Surrogate-model predictions

P(010) covered by Tm2O2S(0001)
functional: ML-predicted r2SCAN+rVV10
interfacial work of separation: 0.54 J m-2

HfSi(110) covered by LaNi2(100)
functional: ML-predicted r2SCAN+rVV10
interfacial work of separation: 3.04 J m-2

R-3 La4Ti3O12(01-12) on Fm-3m Li2O(111)
functional: ML-predicted r2SCAN+rVV10
interfacial work of separation: 1.24 J m-2

Sb2Te3(0001) covered by Ti(0001)
functional: ML-predicted r2SCAN+rVV10
remark: this method failed a lab check: work of separation
interfacial work of separation: 2.21 J m-2

HgF2(111) covered by TlInTe2(110)
functional: ML-predicted r2SCAN+rVV10
interfacial work of separation: 1.32 J m-2

Pd5B2(100) covered by PrPt2(110)
functional: ML-predicted r2SCAN+rVV10
interfacial work of separation: 3.12 J m-2

PdAs2(100) covered by NdS(100)
functional: ML-predicted r2SCAN+rVV10
interfacial work of separation: 1.61 J m-2

Fm-3m ScSb(100) on P63mc AlN(10-10)
functional: ML-predicted r2SCAN+rVV10
remark: this method failed a lab check: work of separation
interfacial work of separation: 1.46 J m-2

Hf(0001) covered by ZrRu(100)
functional: ML-predicted r2SCAN+rVV10
interfacial work of separation: 5.43 J m-2

SrSe(100) covered by NbRuSb(100)
functional: ML-predicted r2SCAN+rVV10
interfacial work of separation: 1.26 J m-2

InN(11-20) covered by InGaAs2(100) [zincblende (110)]
functional: ML-predicted r2SCAN+rVV10
interfacial work of separation: 1.1 J m-2

Al(100) covered by V8N(100)
functional: ML-predicted r2SCAN+rVV10
interfacial work of separation: 4.15 J m-2

CrB4(001) covered by YRh2(111)
functional: ML-predicted r2SCAN+rVV10
interfacial work of separation: 3.89 J m-2

CaNb2O4(010) covered by ErMg(110)
functional: ML-predicted r2SCAN+rVV10
remark: this method failed a lab check: work of separation
interfacial work of separation: 1.53 J m-2

CaCd2P2(0001) covered by YNi2(100)
functional: ML-predicted r2SCAN+rVV10
remark: this method failed a lab check: work of separation
interfacial work of separation: 2.06 J m-2

YGe(001) covered by Dy(0001)
functional: ML-predicted r2SCAN+rVV10
interfacial work of separation: 2.01 J m-2